Machine-learning estimates (not calculations)

When the V_O⁰ defect in rhombohedral silver tantalum molybdenum oxide AgTaMoO₆ (No. 146) (O-rich) is calculated with ML-DFT (r2SCAN), the E_f is 3.87 eV.
When a (010) slab of orthorhombic chromium tantalum carbide CrTa₂C₃ (No. 71) is calculated with ML-RPBE, the adsorption energy of OH calculated with the RPBE functional is -0.41 eV.
We ran ML-r2SCAN with HSE06 band edges on the Naᵢ defect in tetragonal Ge₂Si (No. 138) (under the most favorable growth conditions for the defect) (remark: further charges may be stable) and found that its formation energy with the Fermi level at midgap is 1.31 eV.
When non-crystalline zirconium-copper-nitrogen (55 at.% Zr, 12 at.% Cu and 33 at.% N) is calculated with ML-DFT (r2SCAN) (remark: a learned potential made the glass), the E_form is -1.06 eV atom⁻¹.
When the Si₁₋ₓGeₓ (x = 0.25)–ZnSe₁₋ₓTeₓ (x = 0.1875) heterointerface on Ge(110) is calculated with ML-HSE06 + spin-orbit coupling (remark: this method failed a lab check), the band offset VBM(Si₀.₇₅Ge₀.₂₅) − VBM(ZnSe₀.₈₁₂₅Te₀.₁₈₇₅) is 0.71 eV.
When La4AgS3 (Cmmm) is calculated with ML-DFT (r2SCAN), the predicted band gap is 0.00 eV.
When a LaZn₄/GaN(0001) Schottky contact is calculated with ML-r2SCAN with HSE06 band edges (remark: this method failed a lab check), the n-type barrier height is 0.71 eV.
We ran ML-r2SCAN+rVV10 on RuAl(110) on top of rutile-type IrO₂(101) (remark: this method failed a lab check) and found that its work of interfacial separation per unit area is 3.34 J/m².
We ran ML-r2SCAN with HSE06's shift on non-crystalline Hf₁₅.₉Si₁₄.₈Sc₇.₂O₄₂.₃N₁₉.₉ (remark: a learned potential made the glass; this method failed a lab check) and found that its predicted optical band gap Eg from the Tauc plot is 4.11 eV.
We ran an ML model of a learned potential on non-crystalline Si₃₂.₇Sr₁O₆₆.₃ and found that its mass density ρm is 2.25 g/cc.
When hexagonal intermetallic Pt₂Zn₃ (No. 194) is calculated with ML-DFT (PBEsol), the ΔEf is -0.44 eV atom⁻¹.
We ran ML-DD-RSH-CAM on O vacancy in CuCrO2 (R-3m) (remark: further charges may be stable) and found that its trap level Et − Ev (+/0) is 1.29 eV.
When the AgTaₓNb₁₋ₓO₃ (x = 0.25)–SrSnO₃ heterointerface on BiScO₃(001) is calculated with an ML model of a dielectric-dependent hybrid + spin-orbit coupling (remark: this method failed a lab check), the band offset VBM(AgTa₀.₂₅Nb₀.₇₅O₃) − VBM(SrSnO₃) is 1.35 eV.
We ran ML-HSE06 + spin-orbit coupling on Al0.3125Ga0.6875As/In0.5Al0.5As on InP(001) (remark: this method failed a lab check) and found that its band offset CBM(In₀.₅Al₀.₅As) − CBM(Al₀.₃₁₂₅Ga₀.₆₈₇₅As) is 0.03 eV.
We ran ML-r2SCAN+rVV10 with HSE06 band edges on monolayer PtSe2 on Sn(101) (remark: this method failed a lab check) and found that its n-type barrier height is 0.73 eV.
When rhombohedral CuMgAs₄O₁₂ (No. 166) (300 K) is calculated with ML-DFT (r2SCAN), the lattice thermal conductivity without isotope scattering is 8.9 W/mK.
We ran ML-r2SCAN with HSE06's shift on amorphous Ta97Si3 oxide (remark: a learned potential made the glass; this method failed a lab check) and found that its predicted optical band gap Eg from the Tauc plot is 4.68 eV.
When a dilute Te solute in Ru (P63/mmc) is calculated with ML-DFT (r2SCAN), the impurity solution energy relative to its pure element is 1.91 eV.
When a (10-1) slab of triclinic lanthanum palladium vanadium oxide LaPd₂VO₆ (No. 2) is calculated with ML-DFT (r2SCAN), the ionisation energy is 5.19 eV.
We ran ML-hybrid DFT (HSE06) on vanadium incorporated on the cobalt sublattice in orthorhombic yttrium cobaltite (remark: further charges may be stable) and found that its trap level Et − Ev (0/-) is 2.77 eV.
When the (010) surface of LiPr(SO4)2 (P-1) (from the bulk band edges) is calculated with ML-hybrid DFT (HSE06) (remark: 4f levels left out), the ionisation energy is 8.99 eV.
We ran ML-DFT (r2SCAN) on an isolated Co solute atom in hexagonal titanium (No. 194) and found that its impurity solution energy relative to its pure element is 0.61 eV.
We ran ML-r2SCAN+rVV10 on a NbS₂ contact to monolayer WSe₂ and found that its unrelaxed work of adhesion is 0.36 J/m².
When a (001) slab of tetragonal CrGeO₅ (No. 85) is calculated with ML-DFT (r2SCAN), the ionisation energy is 8.50 eV.
When a Nb₆C₅/Ge(110) Schottky contact is calculated with ML-r2SCAN with HSE06 band edges (remark: this method failed a lab check), the n-type barrier height is 0.48 eV.
When monoclinic scandium fluoride Sc₂F₃ (No. 12) is calculated with ML-hybrid DFT (HSE06), the optical dielectric constant is 4.90.
When Li2MgSnSe4 (Pmn21) is calculated with ML-DFT (r2SCAN), the isotopically pure average lattice thermal conductivity at 300 K (r2SCAN, BTE) is 5.3 W/mK.
We ran ML-DFT (r2SCAN) on non-crystalline germanium-arsenic-tellurium-selenium (23 at.% Ge, 43 at.% As, 27 at.% Te and 7 at.% Se) (remark: a learned potential made the glass) and found that its dielectric constant κ (static) is 18.9.
We ran ML-DFT (LDA) on monoclinic ordered Zr₃Si₀.₈₇₅Ge₀.₁₂₅ (No. 10) and found that its shear modulus is 61 GPa.
We ran ML-DFT (r2SCAN) on an isolated Y solute atom in hexagonal zirconium (No. 194) and found that its impurity solution energy relative to its pure element is 0.35 eV.
When non-crystalline Si₂₆.₈Al₅.₃Hf₃.₂O₅₈.₂N₆.₅ is calculated with ML-r2SCAN+rVV10 (remark: a learned potential made the glass), the material density is 2.99 g/cc.
We ran ML-r2SCAN+rVV10 on non-crystalline germanium-antimony-selenium (8 at.% Ge, 6 at.% Sb and 86 at.% Se) (remark: a learned potential made the glass) and found that its E_form is -0.01 eV atom⁻¹.